# Predictions of a model fitted to DFT for known or invented materials (not calculations)

| crystal | space group | system | theory | remark | result |
|---|---|---|---|---|---|
| 1L-BiOI contacted by ZrSiS | - | - | ML-r²SCAN+rVV10 with HSE06 band edges | this method failed a lab check | electron barrier 0.03 eV |
| Cs2RbAg3As2 | R-3m | - | ML-DFT-HSE06 | - | estimated band gap 1.89 eV |
| LaAl0.25Sc0.75O3/Ba0.5Pb0.5Sn0.5Ti0.5O3 on BiScO3(001) | - | - | an ML model of a dielectric-dependent hybrid + spin-orbit coupling | this method failed a lab check | electron barrier from the first layer into the second -1.89 eV |
| La2TiO5 | Pnma | F on O's site, in the growth that favours it most | ML-r²SCAN with HSE06 band edges | further charges may be stable | formation energy with Fermi level in mid gap -1.28 eV |
| SrTa2Ni5Pd6 | Cmcm, no. 63 | - | ML-DFT-r2SCAN | - | bulk modulus 153 GPa |
| Nb2O5 (diniobium pentoxide) | Cmcm, no. 63 | (010) surface plane | an ML model of the study of adsorption in HSE06 (starting from r²SCAN's structures) | - | adsorption energy of CO by HSE06 -0.25 eV |
| Ba3GeSe4 | Pm, no. 6 | phosphorus substituting for selenium (P_Se) | ML-r²SCAN+rVV10 with HSE06 band edges | further charges may be stable | transition level above valence band (0/-1) 0.64 eV |
| NaTi6CuSn5W21 | P4/mbm, no. 127 | W_Sn + Sn_W antisite pair, charge: 0 | ML-DFT-r2SCAN | - | energy to exchange two nearby atoms 1.60 eV |